compound & symmetry & case & functional & remark & ionisation energy [eV] \\
\hline
hafnium zirconium iridium antimonide HfZrIr2Sb2 & P-4m2, #115 & (100) slab, from the bulk band edges & ML-r2SCAN meta-GGA & - & 4.32 \\
barium gallium oxide BaGa2O4 & Cm, #8 & (110) slab, from the bulk band edges & ML-HSE06 hybrid DFT & - & 7.24 \\
lead holmium sulfide PbHo2S4 & Pnma, #62 & (210) slab, from the bulk band edges & ML-r2SCAN+rVV10 & 4f levels left out & 5.91 \\
Ag2MgGeS4 & Pmn21 & (010) surface, from the bulk band edges & ML-HSE06 hybrid DFT & - & 6.18 \\